Rough figures, taken from calculations and perturbed at random.

For a Sb dopant on a Sn site paired with the H interstitial in rutile SnO2, the association energy (isolated defects minus complex) for Fermi energy at mid-gap expected from approximate HSE06 is about -0.4 eV.
Applied to a N dopant on an O site paired with an O vacancy in bixbyite Sc2O3, approximate r²SCAN gives the association energy (isolated defects minus complex) for (N_O-V_O)′ from N_O′ + V_O^{×} as -0.20 eV.
The association energy (isolated defects minus complex) for (F_N-F_N)^{••} from F_N^{×} + F_N^{••} for a F dopant on a N site paired with a F dopant on a N site in GaN, according to approximate HSE06, is 1.37 eV.
Within approximate r²SCAN, the association energy (isolated defects minus complex) for (C_Si-V_Si)′′ from C_Si^{×} + V_Si′′ for a C dopant on a Si site paired with a Si vacancy in zinc-blende Si0.5Ge0.5 (#216, an ordered alloy) (remark: C_Si–v_Si(-2) can rearrange into a lower defect; C_Si–v_Si can rearrange into a lower defect; C_Si(0) can rearrange into a lower defect) comes to 0.15 eV.
For Sr on Hf's site next to a vacancy of O in HfZrO4 (Pc, an ordered alloy), approximate HSE06 gives the association energy (isolated defects minus complex) for (Sr_Hf-V_O)′′′′ from Sr_Hf′′ + V_O′′ as about -0.25 eV.
The approximate HSE06 prediction for the association energy (isolated defects minus complex) for (Cl_O-Hf_Al)^{×} from Cl_O^{•} + Hf_Al′ of a Cl dopant on an O site paired with a Hf dopant on an Al site in sapphire (Al2O3) (remark: Cl_O–Hf_Al(0) has rearranged away from the named sites; the host may rearrange around Cl_O–Hf_Al(0)) is about 1.6 eV.
For an In dopant on a Hf site paired with an In dopant on a Hf site in m-HfO2 (remark: the host may rearrange around In_Hf(+1)), the association energy (isolated defects minus complex) for Fermi level at the host's own trapped hole's level at the approximate HSE06 level of theory is 0.4 eV.
Using approximate HSE06, we find that the association energy (isolated defects minus complex) for (C_N-V_B)′′′ from C_N′ + V_B′′ for a C dopant on a N site paired with a B vacancy in hexagonal BN (remark: C_N–v_B(-3) may not be converged; C_N–v_B can rearrange into a lower defect; v_B can rearrange into a lower defect) is -0.93 eV.
Applied to a substitutional O dopant paired with a substitutional O dopant in cubic diamond (C), approximate r²SCAN gives the association energy (isolated defects minus complex) for (O_C-O_C)^{••} from O_C^{•} + O_C^{•} as about 4.31 eV.
For Cu on Zn's site next to Sn on Zn's site in wurtzite ZnO (P63mc), the association energy (isolated defects minus complex) for Fermi energy at the conduction band edge expected from approximate HSE06 is about 0.28 eV.
Note that the approximate HSE06 association energy (isolated defects minus complex) for (Al_Hf-Si_Hf)′′′ from Al_Hf′ + Si_Hf′′ for Al on Hf's site next to Si on Hf's site in monoclinic HfO2 (P21/c) (remark: some electrons of Al_Hf–Si_Hf(-3) may be the host's own; some electrons of Si_Hf(-2) may be the host's own) is about -0.14 eV.
What does approximate r²SCAN give for the association energy (isolated defects minus complex) for (C_O-N_O)′ from C_O^{×} + N_O′ of a C dopant on an O site paired with a N dopant on an O site in ordered Hf0.5Zr0.5O2 (#7, an ordered alloy) (remark: a level of C_O–N_O may be missing)? 1.17 eV.
As for Sn on Si's site next to interstitial O in alpha-quartz SiO2 (P3221), the association energy (isolated defects minus complex) for Fermi energy at the valence band edge with approximate HSE06 comes out at about 1.62 eV.
[approximate HSE06] The association energy (isolated defects minus complex) for (Zn_Si-Cr_i)′ from Zn_Si′′ + Cr_i^{•} for a substitutional Zn dopant paired with the Cr interstitial in Si is about 1.4 eV.
For a Mg dopant on an Al site paired with the Cu interstitial in alpha-Al2O3 (remark: the host may rearrange around Mg_Al–Cu_i(-2); Mg_Al–Cu_i can rearrange into a lower defect; the host may rearrange around Cu_i(-1)), the association energy (isolated defects minus complex) for Fermi energy at the conduction band edge expected from approximate HSE06 is about -0.34 eV.
The approximate r²SCAN result for the association energy (isolated defects minus complex) for (N_O-Sb_Sn)^{•} from N_O^{×} + Sb_Sn^{•} of a N dopant on an O site paired with a Sb dopant on a Sn site in rutile SnO2 is about 0.22 eV.
We report the approximate HSE06 association energy (isolated defects minus complex) for Fermi energy at mid-gap for a B dopant on a Ga site paired with a C dopant on a N site in GaN as about 0.4 eV.
Here the association energy (isolated defects minus complex) for (F_O-F_O)^{••} from F_O^{•} + F_O^{•} for a F dopant on an O site paired with a F dopant on an O site in cubic In2O3 is given by approximate HSE06 as -0.4 eV.
